# Estimates from a network trained on simulations for materials that may not exist

[ML-r²SCAN] Pt2Ga3 on Si(001), with segregated Ag: interfacial energy γ = 0.75 J m⁻²
[ML-HSE] LiPTeO₆ (No. 150): estimated band gap = 4.43 eV